Rough figures, taken from calculations and perturbed at random

## wurtzite GaN, Mg_Ga-Li_i pair
approximate HSE06 results
binding energy evaluated at the conduction band's bottom: 1.07 eV

## α-quartz SiO2 (space group P3221), B_Si-Na_i pair
approximate HSE06 results
remark: the host may rearrange around B_Si–Na_i(-2); some electrons of B_Si–Na_i(-2) may be the host's own
transition level for 0/-2 relative to the VBM: 7.77 eV

## β-Ga2O3 (space group C2/m), complex of the Ca_Ga substitutional defect and a single Si atom replacing Ga at nearest-neighbour separation
approximate HSE06 results
transition level above valence band (+1/0): 0.38 eV

## bixbyite Y2O3, Al at a site normally held by Y and the Al_Y substitutional defect on neighbouring sites
approximate HSE06 results
binding energy of the pair in charge state +1: 1.16 eV